According to ML-r²SCAN with HSE06 band edges, a Pd2Ge/diamond(111) Schottky junction (remark: this method failed a lab check) has an electron injection barrier of 4.2 eV. At the ML-r²SCAN with HSE06 band edges level, a VSn2/GaAs(001) Schottky junction (remark: this method failed a lab check) shows an electron injection barrier of 0.8 eV. According to ML-r²SCAN with HSE06 band edges, a ScRu/InGaAs2(001) Schottky junction (remark: this method failed a lab check) has an electron injection barrier of -0.3 eV. At the ML-r²SCAN with HSE06 band edges level, a LaB6/GaN(0001) Schottky junction (remark: this method failed a lab check) shows an electron injection barrier of 0.4 eV. According to ML-r²SCAN with HSE06 band edges, a Ta2Ni/GaAs(110) Schottky junction (remark: this method failed a lab check) has an electron injection barrier of 0.6 eV. At the ML-r²SCAN with HSE06 band edges level, a TaNi2/SiGe(110) Schottky junction (remark: this method failed a lab check) shows an electron injection barrier of 0.6 eV. According to ML-r²SCAN with HSE06 band edges, YIr on AlGaAs2(110) (remark: this method failed a lab check) has an electron injection barrier of 0.7 eV. At the ML-r²SCAN with HSE06 band edges level, a HfSi/c-BN(001) Schottky junction (remark: this method failed a lab check) shows an electron injection barrier of 3.3 eV.